# Estimates from a network trained on simulations (not first-principles results)

Calculations on CrPt2Rh (P4/mmm) with ML-r²SCAN yield a plasma frequency ωp of 6.24 eV.

Calculations on Sr8Mg3Sc4Be9Sn16 (P-4m2) with ML-r²SCAN yield a plasma frequency ωp of 2.98 eV.